These notes report only estimates from a machine-learned model of what the named methods would give, not calculations or measurements. Some random noise has been added.

Our surrogate HSE06 estimate of the pair dissociation energy (energy needed to split the neutral pair into isolated neutral defects) for the nearest-neighbour pair of the Bi_Mo substitutional defect and a single Si atom replacing Se in monolayer MoSe2 is 0.4 eV.
With the surrogate HSE06 functional, the defect-pair binding energy (all species neutral, positive for attraction) for an extra Mn atom between lattice sites directly beside Mn substituting for Zn in ZnTe (F-43m) works out to 2.7 eV.
For a system consisting of the centre in rutile TiO2 resulting from the capture of a single vanadium interstitial by an empty O lattice site, the surrogate HSE06 neutral-state binding energy is -0.2 eV.
Entry for the nearest-neighbour configuration of one Na atom in an interstitial position and one Y atom in place of a host In atom in In0.5Ga0.5As, with In and Ga in alternate (001) planes (the real alloy is mostly random): surrogate HSE06 defect-pair binding energy (all species neutral, positive for attraction) = 0.5 eV.
If surrogate HSE06 is used for the 1NN complex of Al substituting for Si with interstitial Hf in 3C-SiC, the resulting neutral complex binding energy is 3.4 eV.
Within the surrogate HSE06 approximation, the defect-pair binding energy for substitutional Zr on the C site with Sc at an interstitial site as its nearest neighbour in diamond (remark: all defects neutral) takes the value 2.98 eV.
Note on a pair of adjacent defects in SiO2 (P3221) comprising P at a site normally held by O and the Hf_Si substitutional defect: pairing energy (isolated neutral defects minus neutral pair, positive if bound) with surrogate HSE06 is -0.29 eV.
For a single H interstitial and Cu at an interstitial site side by side in β-Ga2O3, the surrogate HSE06 defect binding energy (pair and separate parts all uncharged, positive means bound) is 0.1 eV.
When a defect pair in ZnS (F-43m) with the Si_S substitutional defect next to a single Cu atom replacing Zn is treated with surrogate HSE06, the neutral binding energy (referenced to the two isolated neutral defects, positive if pairing is favoured) is about 1.41 eV.
With surrogate HSE06, the defect-pair binding energy for the first-neighbour pair formed by an interstitial Au atom and a single Bi atom replacing O in SiO2 (remark: all defects neutral) is 0.78 eV.
If you need the pairwise binding energy for the nearest-neighbour configuration of an extra S atom between lattice sites and Ba at a site normally held by Zr in zircon, ZrSiO4 (remark: all defects neutral), surrogate HSE06 gives 2.9 eV.
Q: What is the surrogate HSE06 pair binding energy (neutral charge states, negative if unbound) for the nearest-neighbour pair of substitutional Ba on the C site and F at an interstitial site in diamond? A: about 2.28 eV.
For HfSiO4 (I41/amd) in which a vacancy left by a missing O atom has captured an extra vanadium atom between lattice sites, the neutral-pair binding energy expected from surrogate HSE06 is 3.0 eV.
The entry for the nearest-neighbour configuration of a single Ba atom replacing Ca and an extra Cl atom between lattice sites in CaF2 (Fm-3m) records the surrogate HSE06 association energy (energy released on pairing, with all species neutral) as about 1.76 eV.
In the case of a pair of adjacent defects in monolayer WSe2 comprising the Sc adatom and a vacancy on the W sublattice, the pair binding energy (neutral charge states, negative if unbound) from surrogate HSE06 is 5.9 eV.
